ML-r2SCAN+rVV10 predicts that LiTlAgSnBr5 (space group No. 36) has a binding energy per atom relative to free atoms (SOC included) of 2.77 eV per atom. ML-DFT (r2SCAN) gives CuP2TeO8 (space group No. 11) (at 300 kelvin) a median phonon lifetime (heat-carrying modes) of 7.7 ps. ML-r2SCAN+rVV10 predicts that ScAgO2 (space group No. 164) has a width of the largest phonon bandgap of 2 cm^-1. ML-DFT (r2SCAN) gives Zr3In6Ge18Ir4Rh (space group No. 26) a spectral reflectance R(λ) at 633 nm of 55.5 %. ML-DFT (r2SCAN) predicts that YSc17Ga6Cu4 (space group No. 139) has a solar absorptivity of the opaque material of 44.6 %. ML-DFT (r2SCAN) predicts that Ca3CrSbO7 (space group I4mm) has a Curie–Weiss temperature of -210 K. ML-DFT (r2SCAN) predicts that RhPdSi4 (space group No. 141) has a second-order elastic constant C13 of 139 GPa. ML-DFT (r2SCAN) predicts that Ir4BeGa3 (space group No. 123) has a density of states at the Fermi energy including spin-orbit interaction of 0.138 per eV per atom.